Predictions of a model fitted to DFT for materials that may not exist (not first-principles results):

Q: What does ML-r2SCAN with HSE06 band edges give for a NiSb$_{2}$/AlN(0001) Schottky contact (remark: this method failed a lab check)?
A: The n-type barrier height is 2.20 eV.